Surrogate-model predictions

{"formula": "trigonal Ni2In3(10-10) on top of tetragonal Nb4O5(101)", "xc": "ML-predicted r2SCAN+rVV10", "ideal work of separation [J m-2]": 1.97}
{"formula": "R-3m PdCoO2(01-12) on P4/mbm Ta3B2(100)", "xc": "ML-predicted r2SCAN+rVV10", "ideal work of separation [J m-2]": 3.9}
{"formula": "hexagonal Pt2B(0001) on top of cubic Li(111)", "xc": "ML-predicted r2SCAN+rVV10", "ideal work of separation [J m-2]": 2.96}
{"formula": "cubic Ti2C(100) on top of hexagonal Tl(0001)", "xc": "ML-predicted r2SCAN+rVV10", "ideal work of separation [J m-2]": 1.59}